| compound | symmetry | case | theory | remark | result |
|---|---|---|---|---|---|
| In6P4Au2N3 | Cm | - | ML-r²SCAN | - | predicted band gap 0.0 eV |
| B4C (010)/IrF3 (01-12) heterojunction | - | - | ML-r2SCAN+rVV10 with HSE06 band edges | - | Ev(B4C) - Ev(IrF3) -0.5 eV |
| amorphous Si35Ta33Ga32 oxynitride with 6% N | - | - | ML-r²SCAN | a learned potential made the glass | form. energy -2.6 eV per atom |
| Si1−xGex (x = 0.625)/InP heterojunction (substrate: Si0.75Ge0.25(001)) | - | - | ML-HSE06 with spin–orbit coupling | this method failed a lab check | Ev(Si0.375Ge0.625) - Ev(InP) 0.4 eV |
| NaCeCo2AgS6 | P-1 | Zn on Ce's site, in the growth that favours it most | ML-r2SCAN with HSE06 band edges | further charges may be stable | defect formation enthalpy with the Fermi energy at midgap 1.9 eV |
| MgZrO3 (magnesium zirconium oxide) | R3c | Be at an interstitial site (Be_i) | an ML model of the study of a defect (r2SCAN, against HSE06's band edges) | further charges may be stable | energy of formation of the defect with the Fermi energy at the gap centre, in the growth limit that favours it -0.9 eV |
| PtTi9O20 (platinum titanium oxide) | I-4 | F substitutional on O (FO) | ML-DD-RSH-CAM | further charges may be stable | (0/+1) level relative to the valence band maximum 3.2 eV |
| In impurity in Ta at T = 850 K | - | - | ML-r²SCAN | - | free energy of solute segregation to grain boundaries -0.3 eV |
| Sn(100) on Si3N4(10−10) (β-silicon nitride structure) | - | - | ML-r2SCAN+rVV10 | this method failed a lab check | work of separation (WoS) 1.4 J m⁻² |
| ScRh3 on top of InGaAs2 (110) | - | - | ML-r2SCAN with HSE06 band edges | this method failed a lab check | φBn -0.1 eV |
| bcc Cr | - | dilute limit of Al doping | ML-r²SCAN | - | solution energy E_sol (elemental solute reference) -0.4 eV |
| AlP1−xSbx (x = 0.0625)/AlAs1−xPx (x = 0.25) heterojunction (substrate: GaAs(001)) | - | - | ML-HSE06 with spin–orbit coupling | this method failed a lab check | Ev(AlP0.9375Sb0.0625) - Ev(AlAs0.75P0.25) 0.0 eV |
| LiInO2 (lithium indium oxide) | P2_1/c | indium–lithium anti-site defect pair, charge: 0 | ML-r²SCAN | - | formation energy of a close antisite pair 1.4 eV |
| Rb2FeTiO4 | I-4 | - | ML-r²SCAN | without LO-TO splitting | highest phonon wavenumber at q = 0 (without LO–TO splitting) 783 cm-1 |
| YAsO | I4mm | - | ML-r²SCAN | - | predicted band gap 0.0 eV |
| Cu29Be3Ge4 | C2/m | - | ML-r²SCAN | - | ρ(300 K) 9 μΩ-cm |